ML-r2SCAN+rVV10 gives the (010) surface of Mo2Si (molybdenum silicide) (space group Fddd, No. 70) an electron work function of 4.38 eV.

ML-r2SCAN+U predicts that BaHg4F12 (barium mercury fluoride) (space group Im-3m, No. 229) has a formation energy of -1.90 eV atom⁻¹.

ML-r2SCAN gives the (213) surface of CoTiPd2 intermetallic (space group I4/mmm, No. 139) a surface formation energy of 2.10 J m⁻².

ML-RPBE gives Th3P4-type Sm3S4(110) a DFT (RPBE) adsorption energy for C* of 2.60 eV.

ML-r2SCAN on a learned potential's paths gives v_Ni migration in mu-Nb7Ni6 (path: the easiest) a migration energy of 1.50 eV.

ML-r2SCAN+U+rVV10 gives Rb2UI2Cl4 (space group I4/mmm, No. 139) an effective mass of electrons of 15.8 m₀.

ML-r2SCAN+rVV10 predicts that KLiCr2O7 (space group Cmcm) has a formation energy of -2.04 eV atom⁻¹.

ML-r2SCAN+rVV10 predicts that Ba10Te3Sb3 (space group P-62m, No. 189) has a predicted bandgap of 0.00 eV.

ML-r2SCAN gives crystalline Ru3Pt/HfO2 (remark: a learned potential made the glass; this method failed a lab check) an effective gate work function φm,eff of 4.78 eV.

ML-r2SCAN gives the (0001) surface of Mn2Co3Ga intermetallic (space group P-3m1, No. 164) a surface formation energy of 2.32 J m⁻².

ML-r2SCAN+rVV10 with HSE06 band edges gives monolayer MoSi2N4 on RuO2(110) (remark: this method failed a lab check) a Schottky barrier to the conduction band of 1.49 eV.

ML-r2SCAN+U+rVV10 predicts that Mn4CaO4(TeO3)Br2 (space group Pm, No. 6) has a mh* of 6.1 m₀.

ML-r2SCAN+rVV10 with HSE06 band edges gives a VN(100) contact to ML Sb2Te3 (remark: this method failed a lab check) a Schottky barrier to the conduction band of -0.31 eV.

ML-r2SCAN with HSE06 band edges predicts that a F-for-O substitution in BaZn2(PO4)2 (space group P21/c, No. 14) (remark: further charges may be stable) has a donor level (+/0) above Ev of 4.15 eV.

ML-r2SCAN+rVV10 with HSE06 band edges gives the Mo3Ge(100) [Pm-3n]/HfZrO4(001) [P21] [ferroelectric hafnia (100)] interface, lattice match 4 (remark: this method failed a lab check) a Schottky barrier to the conduction band of 1.54 eV.

ML-r2SCAN gives Na3Bi2ScS6 (space group C2/m) a mh* of 0.69 m₀.